Estimates, from a fitted model

compound | ML-estimated highest optical phonon frequency [cm⁻¹]
GdAuAs2 | 190
MgP2Ge | 400
Mo0.086Nb0.774CoSb | 290
K5MoO4N | 950
O0.96Sn0.04 | 1500
MgSiY | 340
H2SbO | 2600
Eu0.4Mg0.6Mn2Sb2 | 250